Approximate values: calculated results with some random noise added.

Checked the approximate r2SCAN+rVV10 with HSE06 band edges barrier height for electrons going from As2S3 to MgSiAs2 for a tetragonal MgSiAs2(101)/monoclinic As2S3(010) junction and got -0.22 eV.
Note that the approximate r2SCAN+rVV10 with HSE06 band edges barrier height for electrons going from Bi2Se3O10 to KCuO2 for an orthorhombic KCuO2(110)/monoclinic Bi2Se3O10(110) junction is about -0.55 eV.
The predicted barrier height for electrons going from SnWO4 to WSe2 for P63/mmc WSe2(0001) on Pnna SnWO4(010), using approximate r2SCAN+rVV10 with HSE06 band edges, is 0.4 eV.
What does approximate r2SCAN+rVV10 with HSE06 band edges give for the barrier height for electrons going from ZnS to InAs of F-43m InAs(110) on F-43m ZnS(110)? -1.3 eV.
The approximate r2SCAN+rVV10 with HSE06 band edges value of the barrier height for electrons going from K3AuO to LiO for a hexagonal LiO(11-20)/cubic K3AuO(110) junction is about 1.59 eV.
Checked the approximate r2SCAN+rVV10 with HSE06 band edges barrier height for electrons going from KLaS2 to WSe2 for P63/mmc WSe2(0001) on R-3m KLaS2(0001) and got -2.9 eV.
For F-43m AlP(110) on R3m RbIO3(11-20), the barrier height for electrons going from RbIO3 to AlP expected from approximate r2SCAN+rVV10 with HSE06 band edges is 0.36 eV.
Approximate r2SCAN+rVV10 with HSE06 band edges | a tetragonal PbTiO3(100)/cubic ZnS(110) junction | barrier height for electrons going from ZnS to PbTiO3 | about -1.02 eV
Approximate r2SCAN+rVV10 with HSE06 band edges predicts the barrier height for electrons going from RbNdSe2 to NdSF for a tetragonal NdSF(001)/rhombohedral RbNdSe2(10-11) junction (remark: 4f levels left out) to be about -1.26 eV.
For P63mc InN(11-20) on I-42d AgGaSe2(101), approximate r2SCAN+rVV10 with HSE06 band edges gives the barrier height for electrons going from AgGaSe2 to InN as about -0.46 eV.
For a tetragonal ZrO2(001)/orthorhombic SrBi2Ta2O9(100) junction, the approximate r2SCAN+rVV10 with HSE06 band edges barrier height for electrons going from SrBi2Ta2O9 to ZrO2 is about 1.1 eV.
Evaluating the barrier height for electrons going from CuGaO2 to ZnSnAs2 for a tetragonal ZnSnAs2(100)/rhombohedral CuGaO2(01-12) junction with approximate r2SCAN+rVV10 with HSE06 band edges gives -0.64 eV.
According to approximate r2SCAN+rVV10 with HSE06 band edges, the barrier height for electrons going from CsO to MoS2 for a rhombohedral MoS2(0001)/orthorhombic CsO(010) junction equals -1.95 eV.
According to approximate r2SCAN+rVV10 with HSE06 band edges, the barrier height for electrons going from YF3 to Zn2SnO4 for an orthorhombic Zn2SnO4(100) [spinel (110)]/orthorhombic YF3(010) junction equals -2.86 eV.
According to approximate r2SCAN+rVV10 with HSE06 band edges, the barrier height for electrons going from CaCd2Sb2 to SnO2 for P42/mnm SnO2(100) on P-3m1 CaCd2Sb2(0001) equals about -1.6 eV.
